Predictions of a model fitted to DFT for real and hypothetical materials

## BaCdThTe4 in Ama2
ML-r2SCAN results
ε$_{elec}$ from r2SCAN: 7.6

## Cu$_{2}$LiPS$_{4}$ in #31
ML-HSE06 results
ion-clamped dielectric constant: 5.6

## GaFeLa$_{3}$S$_{7}$ in #173
ML-HSE06 results
ion-clamped dielectric constant: 6.2

## NdOAt in #129
ML-HSE06 results
ion-clamped dielectric constant: 4.9

## SrCu$_{2}$SiO$_{4}$ in #31
ML-r2SCAN results
ε$_{elec}$ from r2SCAN: 4.0

## Ir$_{2}$ZnSe$_{4}$ in #76
ML-HSE06 results
ion-clamped dielectric constant: 11

## Mg$_{15}$Te$_{4}$S$_{11}$ in #164
ML-r2SCAN results
ε$_{elec}$ from r2SCAN: 5.8

## Be$_{2}$BiSmO$_{5}$ in #14
ML-r2SCAN results
ion-clamped dielectric constant: 4.5

## Sn$_{2}$NiMg$_{3}$Te$_{8}$ in #4
ML-r2SCAN and r2SCAN+rVV10 results
ion-clamped dielectric constant: 9

## ordered BeSiAs$_{0.5}$P$_{1.5}$ in #5
ML-r2SCAN results
ε$_{elec}$ from r2SCAN: 9

## SbP$_{2}$O$_{7}$ in #14
ML-r2SCAN results
ε$_{elec}$ from r2SCAN: 2.9

## Al$_{2}$CaGe$_{2}$O$_{8}$ in #147
ML-HSE06 results
ion-clamped dielectric constant: 2.6

## CdGeP$_{2}$O$_{8}$ in #12
ML-HSE06 results
ion-clamped dielectric constant: 2.9

## Hf$_{3}$Sc$_{2}$BaO$_{10}$ in #11
ML-HSE06 results
ion-clamped dielectric constant: 3.9

## C$_{2}$F$_{4}$ (perfluoroethylene) in #14
ML-HSE06 results
ion-clamped dielectric constant: 2.0

## W$_{3}$Sr$_{11}$Cs$_{4}$N$_{36}$ in #55
ML-r2SCAN results
ε$_{elec}$ from r2SCAN: 3.9

## Cs6Sr4In5Sb3P6 in Immm
ML-r2SCAN and r2SCAN+rVV10 results
ion-clamped dielectric constant: 7.6

## TiMgN$_{2}$ in #166
ML-r2SCAN results
ε$_{elec}$ from r2SCAN: 10

## BaSnGeO4 in P212121
ML-r2SCAN results
ion-clamped dielectric constant: 3.9

## Sr6TiTeO11 in R3
ML-r2SCANh results
ion-clamped dielectric constant: 3.5

## ZnSi2O5 in Cmme
ML-r2SCAN results
ion-clamped dielectric constant: 2.4

## KNaLi2Be4As4 in P-1
ML-r2SCAN results
ε$_{elec}$ from r2SCAN: 7.2

## HgCs$_{6}$S$_{4}$ in #186
ML-HSE06 results
ion-clamped dielectric constant: 3.7

## IrSc$_{2}$Ca$_{3}$O$_{9}$ in #164
ML-HSE06 results
ion-clamped dielectric constant: 5.4